Estimates, from a fitted model

Each compound, then its ML-estimated nanoindentation hardness [GPa]
TaScO4: 8.4
Li0.8Zn0.2F: 1.89
Nb0.97W0.03Ni2: 5.1
Nb0.06V2.94Si: 10.8
Nb10.12V2.88: 2.14
Pt0.99Pd0.08Se1.92S0.08: 1.54
Ni2HgS3: 2.18
Ti0.74Mo0.26C: 32.4